Estimated by a model fitted to DFT

1. rutile (TiO2), O-P pair (O(Ti)–P(O)): ML-predicted hybrid DFT (HSE06) binding energy (positive if they attract) (between neutral defects) 2.24 eV
2. ZnGaInO4 in P2/m, Fe-In pair (Fe(Ga)–In(O)), modeled as an ordered alloy: ML-hybrid DFT (HSE06) (remark: shallow levels aren't counted) transition level above valence band (+3/+2) 1.36 eV
3. α-Al2O3 in R-3c, Ba on Al's site next to F on O's site: surrogate hybrid DFT (HSE06) (remark: shallow levels aren't counted) transition level above valence band (-2/-3) 8.09 eV
4. beta-Si3N4, P-Y pair (P(Si)–Y(Si)): ML-estimated hybrid DFT (HSE06) binding energy (positive if they attract) (Fermi level at mid-gap) 0.97 eV